Estimates for ideal, clean interfaces

{"formula": "P63/mmc RhTe(10-10) on Fm-3m K2Te(111)", "xc": "ML-predicted r2SCAN+rVV10", "remark": "this method failed a lab check: work of separation", "interfacial work of separation [J/m²]": 0.3}
{"formula": "LaSF(001) on a Ge(100) substrate", "xc": "ML-predicted r2SCAN+rVV10", "interfacial work of separation [J/m²]": 1}
{"formula": "Ti6Ge5(010) on an YB4(001) substrate", "xc": "ML-predicted r2SCAN+rVV10", "interfacial work of separation [J/m²]": 3.3}
{"formula": "WSi2(110) on a Pd3Sn(100) substrate", "xc": "ML-predicted r2SCAN+rVV10", "interfacial work of separation [J/m²]": 4.1}
{"formula": "cubic ZnS(111)A on a RbLaSe2(0001) substrate", "xc": "ML-predicted r2SCAN+rVV10", "interfacial work of separation [J/m²]": 0.2}
{"formula": "NdB6(111) on a TaN(11-20) [P-6m2] substrate", "xc": "ML-predicted r2SCAN+rVV10", "interfacial work of separation [J/m²]": 3.1}
{"formula": "PtTe(0001) on a MoSe2(0001) substrate", "xc": "ML-predicted r2SCAN+rVV10", "remark": "this method failed a lab check: work of separation", "interfacial work of separation [J/m²]": 0.4}
{"formula": "Co2MnSn(100) on a NiO(100) substrate", "xc": "ML-predicted r2SCAN+rVV10", "remark": "this method failed a lab check: work of separation", "interfacial work of separation [J/m²]": 2.6}
{"formula": "TiSi2(001) [Fddd] on a CaO(100) substrate", "xc": "ML-predicted r2SCAN+rVV10", "remark": "this method failed a lab check: work of separation", "interfacial work of separation [J/m²]": 0.8}
{"formula": "NbAs(001) on a LaBO3(101) substrate", "xc": "ML-predicted r2SCAN+rVV10", "remark": "this method failed a lab check: work of separation", "interfacial work of separation [J/m²]": 1}
{"formula": "AuSn(10-11) on a Co2MnGa(110) substrate", "xc": "ML-predicted r2SCAN+rVV10", "interfacial work of separation [J/m²]": 2.4}
{"formula": "Ni2Ge(001) on a Co2MnSi(211) substrate", "xc": "ML-predicted r2SCAN+rVV10", "interfacial work of separation [J/m²]": 4.5}
{"formula": "CoPt(101) on a SrGa4(112) substrate", "xc": "ML-predicted r2SCAN+rVV10", "interfacial work of separation [J/m²]": 2.7}
{"formula": "ZrAl3(001) on a ZnSiAs2(100) substrate", "xc": "ML-predicted r2SCAN+rVV10", "remark": "this method failed a lab check: work of separation", "interfacial work of separation [J/m²]": 1.5}
{"formula": "Ru(0001) on a Nb3Sn(110) substrate", "xc": "ML-predicted r2SCAN+rVV10", "interfacial work of separation [J/m²]": 5.1}
{"formula": "Rh2P(110) on a V6Si5(011) substrate", "xc": "ML-predicted r2SCAN+rVV10", "interfacial work of separation [J/m²]": 3.4}
{"formula": "LaZn5(0001) on a Li2AgSb(110) substrate", "xc": "ML-predicted r2SCAN+rVV10", "remark": "this method failed a lab check: work of separation", "interfacial work of separation [J/m²]": 1.6}
{"formula": "Cmm2 V2MoO8(010) on I41/a BaWO4(112)", "xc": "ML-predicted r2SCAN+rVV10", "interfacial work of separation [J/m²]": 0.9}
{"formula": "PbF2(110) on a SrMg2Bi2(0001) substrate", "xc": "ML-predicted r2SCAN+rVV10", "interfacial work of separation [J/m²]": 0.9}
{"formula": "V(100) on a Mg3NF3(100) substrate", "xc": "ML-predicted r2SCAN+rVV10", "remark": "this method failed a lab check: work of separation", "interfacial work of separation [J/m²]": 2.6}
{"formula": "F-43m AlP(110) on Immm CsO(011)", "xc": "ML-predicted r2SCAN+rVV10", "interfacial work of separation [J/m²]": 0.3}
{"formula": "CaNb2O6(010) on a MgTiO3(01-12) substrate", "xc": "ML-predicted r2SCAN+rVV10", "interfacial work of separation [J/m²]": 1.8}
{"formula": "NdCd(110) on a Si3Ge(110) [diamond structure (100)] substrate", "xc": "ML-predicted r2SCAN+rVV10", "remark": "this method failed a lab check: work of separation", "interfacial work of separation [J/m²]": 2.3}
{"formula": "P-4m2 AlGaAs2(100) [zincblende (110)] on Pnma CaH2(011)", "xc": "ML-predicted r2SCAN+rVV10", "interfacial work of separation [J/m²]": 1.5}